Estimated by a model fitted to DFT

| Formula | Functional | Remark | Interfacial work of separation [J/m2] |
|---|---|---|---|
| C40 TaGe₂ (0001)/hexagonal Na₃P (10-10) | surrogate r²SCAN+rVV10 | this method failed a lab check: work of separation | 1.1 |
| I4/mmm La2BiO2(103) on P63/mmc Nd(0001) | surrogate r²SCAN+rVV10 | - | 1.6 |
| orthorhombic Ru₂Si (001)/monoclinic Ga₂Se₃ (010) | surrogate r²SCAN+rVV10 | this method failed a lab check: work of separation | 2.3 |
| Pb (001)/polar orthorhombic hafnia-type HfO₂ (110) | surrogate r²SCAN+rVV10 | this method failed a lab check: a work of adhesion's change between two substrates | 0.7 |
| Na(110) on MoB2(01−12) (rhombohedral MoB2 structure) | surrogate r²SCAN+rVV10 | this method has passed no lab check, and failed one on pairs that react | 1.6 |
| Ga (010)/RuB₂ (210) | surrogate r²SCAN+rVV10 | this method has passed no lab check, and failed one on pairs that react | 2.4 |
| Fm-3m Ni(110) on Fd-3m LuRh2(110) | surrogate r²SCAN+rVV10 | - | 3.9 |
| Pm-3m YbPd(111) on Fm-3m SrF2(111) | surrogate r²SCAN+rVV10 | this method failed a lab check: work of separation | 0.8 |
| cubic VH₂ (110)/orthorhombic LaYO₃ (100) | surrogate r²SCAN+rVV10 | this method failed a lab check: work of separation | 1.8 |
| orthorhombic LaYO₃ (100)/orthorhombic BaPbO₃ (121) | surrogate r²SCAN+rVV10 | - | 2 |
| tetragonal NbP (103)/rhombohedral Bi₂Te₂S (0001) | surrogate r²SCAN+rVV10 | this method failed a lab check: work of separation | 0.5 |
| CrB-type NiB (110)/hexagonal MoN (10-11) | surrogate r²SCAN+rVV10 | - | 3.8 |
| hexagonal Ta₂GaC (0001)/cubic AgCl (100) | surrogate r²SCAN+rVV10 | this method failed a lab check: work of separation | 2.4 |
| NaCl-type ThGe (100)/trigonal SrMg₂N₂ (0001) | surrogate r²SCAN+rVV10 | this method failed a lab check: work of separation | 1.4 |
| orthorhombic IrSi (101)/rhombohedral Ti₅Al₂C₃ (0001) | surrogate r²SCAN+rVV10 | - | 4.8 |
| orthorhombic Mo₂C (010)/fcc Al (110) | surrogate r²SCAN+rVV10 | - | 4 |
| bcc W (110)/hexagonal Pm (0001) | surrogate r²SCAN+rVV10 | - | 3.3 |
| P6/mmm MgB2(0001) on P-3c1 Mg4Nb2O9(0001) | surrogate r²SCAN+rVV10 | this method failed a lab check: work of separation | 0.7 |
| monoclinic ZrTe₃ (001)/tetragonal Sn (100) | surrogate r²SCAN+rVV10 | - | 0.5 |
| CsCl-type NdHg (110)/B2 PrMg (100) | surrogate r²SCAN+rVV10 | - | 2 |
| hexagonal TaB₂ (10-12)/orthorhombic Cu₂SnTe₃ (010) | surrogate r²SCAN+rVV10 | - | 1.9 |
| orthorhombic FeB (210)/rhombohedral Pd₂₀Te₇ (01-12) | surrogate r²SCAN+rVV10 | - | 2.4 |
| cubic PrN (100)/tetragonal Zr₃GeO₈ (001) | surrogate r²SCAN+rVV10 | - | 1.6 |
| Fm-3m Rh(110) on I4/mcm Ta2Ni(211) | surrogate r²SCAN+rVV10 | - | 6.3 |
| TaN (10-11) (P-6m2)/C49 ZrSi₂ (010) | surrogate r²SCAN+rVV10 | - | 4.3 |
| P-6m2 ZrTe(11-20) on Cmce KO(111) | surrogate r²SCAN+rVV10 | this method failed a lab check: work of separation | 0.3 |
| orthorhombic BaB₂Se₆ (001)/cubic BaO (100) | surrogate r²SCAN+rVV10 | - | 0.3 |
| orthorhombic CoGe₂ (110)/B2 HoMg (110) | surrogate r²SCAN+rVV10 | - | 3 |
| orthorhombic BaAu₂P₄ (001)/zircon-type HfSiO₄ (101) | surrogate r²SCAN+rVV10 | - | 1 |
| Pnma ZrPtGe(100) on P4/nmm NdSF(001) | surrogate r²SCAN+rVV10 | this method failed a lab check: work of separation | 2.2 |
| Fd-3m LiGa(100) on R-3m MoB2(10-14) | surrogate r²SCAN+rVV10 | - | 2.2 |
| tetragonal Hf₃Ge (110)/trigonal MgO₂H₂ (0001) | surrogate r²SCAN+rVV10 | this method failed a lab check: work of separation | 1 |